Machine-learning estimates, not calculations

cubic YZn(100) grown on rock-salt LiF(100)
functional: surrogate r²SCAN+rVV10
remark: this method failed a lab check: work of separation
work of separation W_sep: 0.4 J/m^2